Estimated by a model fitted to DFT

We ran ML-estimated r2SCAN on Lu_Si bound to a nearest-neighbour Si vacancy in the +1 charge state in silicon and found that its migration enthalpy is 2.28 eV.
When Zr on B's site next to interstitial K in cubic BN is calculated with ML-predicted HSE06 (remark: shallow levels aren't counted), the ε(0/-1) above the valence band maximum is 5.77 eV.